# Output of a DFT surrogate for materials that may not exist

Calculations on Fm3̄m Co₂MnSi (110)/P2₁/c SrBiO₃ (101̄) with ML-r2SCAN+rVV10 with HSE06 band edges (remark: this method failed a lab check) yield a hole barrier of 1.10 eV.